The ML-estimated thermal conductivity of MnO₀.₈₅N₀.₁₅ is close to 3.66 W m⁻¹ K⁻¹.

The ML-estimated thermal conductivity of AgCl₂SSb is close to 0.74 W m⁻¹ K⁻¹.

The ML-estimated thermal conductivity of C₂Co₂O₈Si is close to 2.94 W m⁻¹ K⁻¹.

The ML-estimated thermal conductivity of Nd₂Se₇Si₂ is close to 2.27 W m⁻¹ K⁻¹.